Within ML-HSE06, LaY(GaO<sub>3</sub>)<sub>2</sub> (Pmc2<sub>1</sub>) is found to have an estimated E<sub>g</sub> of 5.56 eV.

Within ML-HSE06, Sr<sub>4</sub>Zr<sub>2</sub>Ti<sub>2</sub>B<sub>9</sub>WO<sub>28</sub> (R-3) is found to have an estimated E<sub>g</sub> of 1.69 eV.

RaBi2RuO6 (R3) was studied in ML-HSE06, where its estimated E<sub>g</sub> equals 1.70 eV.

Within ML-HSE06, SrPtF<sub>6</sub> (R-3m) is found to have an estimated E<sub>g</sub> of 4.69 eV.

Within ML-HSE06, Sc11Mo12SiO48 (P1) is found to have an estimated E<sub>g</sub> of 1.42 eV.

Ti2Te (Pnma) was studied in ML-HSE06, where its estimated E<sub>g</sub> equals 0.00 eV.

Within ML-HSE06, KTl<sub>3</sub>U<sub>2</sub>S<sub>6</sub> (C2/m) is found to have an estimated E<sub>g</sub> of 1.91 eV.

SnAsPS<sub>6</sub> (Fdd2) was studied in ML-DD-r2SCANH with spin-orbit coupling, where its estimated E<sub>g</sub> equals 2.89 eV.

Ca<sub>12</sub>Sc<sub>6</sub>P<sub>9</sub>Se<sub>7</sub> (P-1) was studied in ML-HSE06, where its estimated E<sub>g</sub> equals 0.00 eV.

FeRh<sub>4</sub>PtGa<sub>2</sub> (P4/mmm) was studied in ML-HSE06, where its estimated E<sub>g</sub> equals 0.00 eV.

Within ML-HSEsol, ordered GeTe<sub>0.2</sub>Se<sub>0.8</sub> (C2/m) is found to have an estimated E<sub>g</sub> of 0.15 eV.

Within ML-HSE06, LiYFeCl<sub>6</sub> (P1) is found to have an estimated E<sub>g</sub> of 3.82 eV.

LaGe<sub>2</sub>Te<sub>3</sub>S<sub>2</sub> (P2<sub>1</sub>/c) was studied in ML-HSE06, where its estimated E<sub>g</sub> equals 0.90 eV.

Within ML-HSE06, FeInAlO<sub>4</sub> (Imma) is found to have an estimated E<sub>g</sub> of 1.70 eV.

CsCaCrF<sub>6</sub> (Imma) was studied in ML-HSE06, where its estimated E<sub>g</sub> equals 5.24 eV.

BiTi<sub>15</sub>B<sub>32</sub> (I-4m2) was studied in ML-HSE06, where its estimated E<sub>g</sub> equals 0.00 eV.

Cd3P16Te3 (I-42m) was studied in ML-HSE06, where its estimated E<sub>g</sub> equals 1.43 eV.

Zn<sub>2</sub>SiS<sub>2</sub> (Imm2) was studied in an ML model of an optimally tuned hybrid with spin-orbit coupling, where its estimated E<sub>g</sub> equals 2.38 eV.

Ag<sub>4</sub>In<sub>3</sub>Sb(SeO<sub>4</sub>)<sub>8</sub> (C2/m) was studied in ML-HSE06, where its estimated E<sub>g</sub> equals 2.73 eV.

Within ML-HSE06, TiNiPb (F-43m) is found to have an estimated E<sub>g</sub> of 0.59 eV.

Within ML-HSE06, ordered AcAl<sub>0.5</sub>Ga<sub>0.5</sub>S<sub>2.5</sub>Se<sub>0.5</sub> (I4mm) is found to have an estimated E<sub>g</sub> of 2.27 eV.

RhNiPb (P63mc) was studied in ML-HSE06, where its estimated E<sub>g</sub> equals 0.00 eV.

CsTeF<sub>5</sub> (cesium pentafluorotellurate(IV)) (Pnma) was studied in ML-HSE06, where its estimated E<sub>g</sub> equals 6.62 eV.

Within ML-HSE06, CuNb2O6 (C2/c) is found to have an estimated E<sub>g</sub> of 3.66 eV.

ScIrSe<sub>3</sub> (R-3) was studied in ML-HSE06, where its estimated E<sub>g</sub> equals 1.40 eV.

Within ML-HSE06, K2Na3SnIBr2 (P-1) is found to have an estimated E<sub>g</sub> of 0.98 eV.

Zr2Ti5Re2Ru4Rh (P-6m2) was studied in ML-HSE06, where its estimated E<sub>g</sub> equals 0.00 eV.

Within ML-HSE06, ordered Cs<sub>1.5</sub>Na<sub>0.5</sub>WS<sub>4</sub> (P-3m1) is found to have an estimated E<sub>g</sub> of 2.99 eV.

Within ML-HSE06, Ba3PbF8 (I4/mmm) is found to have an estimated E<sub>g</sub> of 6.75 eV.

K<sub>3</sub>CuTe<sub>2</sub> (R-3c) was studied in ML-HSE06, where its estimated E<sub>g</sub> equals 2.92 eV.

Within ML-HSE06, Sr<sub>2</sub>YTaO<sub>6</sub> (strontium yttrium tantalate) (C2/m) is found to have an estimated E<sub>g</sub> of 5.39 eV.

Within ML-HSE06, BeZrN2 (Pnma) is found to have an estimated E<sub>g</sub> of 2.51 eV.